Estimates from a network trained on simulations for materials that may not exist (not calculations):

Within ML-r2SCAN+rVV10 with HSE06 band edges, AcBr<sub>3</sub>(11-20)/BaSi<sub>2</sub>O<sub>5</sub>(100) is found to have a valence band step from BaSi<sub>2</sub>O<sub>5</sub> to AcBr<sub>3</sub> of -1.40 eV.

Within ML-r2SCAN with hybrid band edges, an amorphous Si<sub>0.6</sub>Be<sub>0.4</sub>O<sub>1.6</sub>/SiGe stack (remark: a learned potential made the glass; this method failed a lab check) is found to have an electron barrier height of 3.55 eV.